Neural-network predictions for real and hypothetical materials:

When Au6YZr2 (C2/c) is calculated with ML-r2SCAN+rVV10, the estimated bandgap is 0.00 eV.